Learned estimates of DFT results for real and hypothetical materials (not calculations):

We ran ML-r²SCAN on Ba6Sr3In (space group P21/m) and found that its Poisson ratio (ν) is 0.26.
We ran ML-r²SCAN on Mg2FeAg (space group P4/mmm) and found that its Poisson ratio (ν) is 0.29.
We ran ML-r2SCAN+rVV10 on MgZn4Te5 (space group I-4m2) and found that its Poisson ratio (ν) is 0.31.
When Ta4Zn4Mo (space group I4/mmm) is calculated with ML-r²SCAN, the Poisson ratio (ν) is 0.32.
We ran ML-r²SCAN on Ni5AuGe (space group P4/mmm) and found that its Poisson ratio (ν) is 0.36.
We ran ML-r²SCAN on LaNiGe2 (space group Cmcm) and found that its Poisson ratio (ν) is 0.27.
We ran ML-r2SCAN+rVV10 on Na4SrP2 (space group R-3m) and found that its Poisson ratio (ν) is 0.22.
We ran ML-r²SCAN on V2Ni6Ru (space group C2/m) and found that its Poisson ratio (ν) is 0.31.
We ran ML-r²SCAN on TiCr21MoN4 (space group Pnnm) and found that its Poisson ratio (ν) is 0.14.
We ran ML-r²SCAN on CaRh4P2 (space group P42/mnm) and found that its Poisson ratio (ν) is 0.33.
When Y4GaC2 (space group Cmcm) is calculated with ML-r²SCAN, the Poisson ratio (ν) is 0.24.
When MnNb2NiRh2W6 (space group Ama2) is calculated with ML-r²SCAN, the Poisson ratio (ν) is 0.29.
When Ca2UTiHgO8 (space group P21/c) is calculated with ML-r²SCAN, the Poisson ratio (ν) is 0.32.
We ran ML-r²SCAN on Ca3Ge2Ti4 (space group C2/m) and found that its Poisson ratio (ν) is 0.24.
When MgZnS2 (space group Pmc21) is calculated with ML-r²SCAN, the Poisson ratio (ν) is 0.33.
We ran ML-r²SCAN on LaGaMn5 (space group P2/m) and found that its Poisson ratio (ν) is 0.22.